Estimates from a network trained on simulations for materials that may not exist (not simulated directly)

With ML-r²SCAN+rVV10, we obtain for the aluminum chromium selenide Al2CrSe6 [P-31m] a bulk elastic modulus of 40 GPa.
Calculations on Ca3Si2In3 [I-4] with ML-DFT-r2SCAN yield a bulk elastic modulus of 46 GPa.